Surrogate-model predictions (not calculations).

Fd-3m YPt2(100) on I41/amd TbPO4(110)
functional: ML-r2SCAN+rVV10
remark: this method failed a lab check
work of separation: 1.2 J/m²

BaO(100)/KHgF3(100)
functional: ML-r2SCAN+rVV10
remark: this method failed a lab check
work of separation: 1.6 J/m²

YbHg(100)/AlInAs2(100) [zincblende (110)]
functional: ML-r2SCAN+rVV10
remark: this method failed a lab check
work of separation: 1.9 J/m²

R-3m RbNdSe2(0001) on I4/mmm PbF4(001)
functional: ML-r2SCAN+rVV10
remark: this method failed a lab check
work of separation: 1.1 J/m²